Machine-learning estimates, not calculations

ML-predicted r2SCAN+rVV10 gives orthorhombic CuTe (001) with a rock-salt NdTe (100) overlayer a work of separation (WoS) of 0.83 J m⁻².
ML-predicted r2SCAN+rVV10 predicts that cubic CsH (110) with a tetragonal Ta2Ni (211) overlayer (remark: this method failed a lab check: work of separation) has a work of separation (WoS) of 1.24 J m⁻².
ML-predicted r2SCAN+rVV10 predicts that cubic TlBr (100) with a monoclinic Gd3BiO3 (100) overlayer has a work of separation (WoS) of 0.43 J m⁻².
ML-predicted r2SCAN+rVV10 predicts that Pm-3m HoHg(100) on Fm-3m ZrO2(111) (remark: this method failed a lab check: work of separation) has a work of separation (WoS) of 1.99 J m⁻².
ML-predicted r2SCAN+rVV10 predicts that hexagonal MnSb (10-10) with an AlB2-type YSi2 (11-20) overlayer has a work of separation (WoS) of 1.18 J m⁻².
ML-predicted r2SCAN+rVV10 predicts that PbFCl-type LaSF (001) with a rhombohedral Ba3Nb2O8 (01-12) overlayer has a work of separation (WoS) of 0.89 J m⁻².
ML-predicted r2SCAN+rVV10 gives pyrochlore Bi2Ru2O7 (111) with a rhombohedral MoB2 (01-12) overlayer a work of separation (WoS) of 2.82 J m⁻².
ML-predicted r2SCAN+rVV10 predicts that I4/mcm CuAl2(101) on Cmmm BiTi8O7(010) has a work of separation (WoS) of 1.6 J m⁻².
ML-predicted r2SCAN+rVV10 predicts that hexagonal Ti (10-11) with an orthorhombic ZrSi (010) overlayer has a work of separation (WoS) of 4.16 J m⁻².
ML-predicted r2SCAN+rVV10 predicts that cubic InSb (110) with a monoclinic Cu2SiS3 (010) overlayer has a work of separation (WoS) of 0.44 J m⁻².
ML-predicted r2SCAN+rVV10 gives Cmc21 Ca3Ti2O7(110) on Fd-3m CoAl2O4(111) a work of separation (WoS) of 1.87 J m⁻².
ML-predicted r2SCAN+rVV10 predicts that CrB-type TaB (010) with a tetragonal NbPd3 (101) overlayer has a work of separation (WoS) of 5.43 J m⁻².
ML-predicted r2SCAN+rVV10 gives P63mc GaN(11-20) on I-4 ZnGa2S4(100) a work of separation (WoS) of 0.5 J m⁻².
ML-predicted r2SCAN+rVV10 gives monoclinic ScNbO4 (010) with a TaN (10-10) [P-62m] overlayer (remark: this method failed a lab check: work of separation) a work of separation (WoS) of 2.73 J m⁻².
ML-predicted r2SCAN+rVV10 gives monoclinic Ba2Bi2O5 (100) with a cubic Ir (110) overlayer (remark: this method failed a lab check: work of separation) a work of separation (WoS) of 1.76 J m⁻².
ML-predicted r2SCAN+rVV10 gives trirutile MgSb2O6 (101) with a tetragonal Nb3B2 (111) overlayer (remark: this method failed a lab check: work of separation) a work of separation (WoS) of 3.46 J m⁻².